ML estimates for possibly hypothetical materials.

Formula, Symmetry, System, Theory, Remark, Ionization potential (IP) [eV]
cubic dicalcium silicide (111) surface, -, from the bulk band edges, ML-HSE06, -, 2.88
Sr3Sc(CO3)F7 (110) surface, "Pc, monoclinic", from the bulk band edges, ML-HSE06, -, 7.63
strontium yttrate (130) surface, "Cmcm, orthorhombic", from the bulk band edges, ML-r²SCAN, -, 4.61
Sm3Au3Sb4 (211) surface, "I-43d, cubic", from the bulk band edges, ML-HSE06, 4f levels left out, 4.86
Fe2CuAgF9, P63/mmc, "(10-10) surface, from the bulk band edges", ML-r²SCAN+U, -, 7.20
Ba4CeTiO8 (110) surface, "Cmmm, orthorhombic", from the bulk band edges, ML-HSE06, -, 4.32
melilite-type Sr2MgGe2O7 (100) surface, -, from the bulk band edges, ML-r²SCAN+U, -, 7.57
Ca4PtO6 (01-12) surface, "R-3c, rhombohedral", from the bulk band edges, ML-r²SCAN, -, 2.70